Estimates, from a fitted model

For each compound: ML-estimated band gap [eV]; ML-estimated melting point [K]; ML-estimated linear thermal expansion coefficient [ppm/°C]; ML-estimated high-frequency relative permittivity
CaCdS4Si = 3.55, 1300, 11.3, 5.01
K2Gd2Sb2S0.1Se8.9 = 1.36, 1000, 20.4, 7.8
Cd2MgPd2S5 = 1.51, 1300, 8.7, 7.5
CdO0.98F0.02 = 2.50, 1600, 14.0, 5.2
CaCu2O7Si2 = 3.07, 1600, 7.0, 3.06
DyF4Na = 10.67, 1200, 16.9, 2.08
KP0.99As0.01O3 (Pbcm) = 7.10, 940, 31.9, 2.22
S0.01Mn0.99O = 3.81, 2000, 12.4, 4.76
Ag3GdS3 = 1.76, 1300, 14.7, 7.6
Br2Cl2K2Pd = 1.73, 720, 43.7, 2.88
Na0.6Cu0.4In5S8 = 1.87, 1200, 14.1, 6.4
AlBa2Cl17Zr6 = 1.58, 1000, 19.9, 5.2
Cs3I6Tb (Fm-3m) = 3.85, 1000, 34.4, 3.15
Al0.94Mn0.06N = 5.04, 2500, 3.8, 4.24
OsN0.08S1.92 = 1.77, 1800, 6.2, 14.5
AlO8VW2 = 1.03, 1700, 6.1, 6.0
Mg0.994CrAl0.003O5.001 = 2.18, 1100, 13.3, 3.72
AlO6ScY2 = 6.12, 2300, 9.0, 3.91
MnNa7O19S6 = 4.55, 830, 22.6, 2.36
SnZr0.3Ti0.7Se3 = 0.68, 1100, 13.7, 13.6
CKO17P5Zn2 = 6.75, 1000, 15.5, 2.44
BiGdS8V2 = 0.98, 1200, 10.9, 9.4
GeKLaSe4 = 2.46, 1200, 18.8, 5.6
Sr1.9Ca0.1Mo2S3O15 = 3.12, 1000, 14.8, 3.27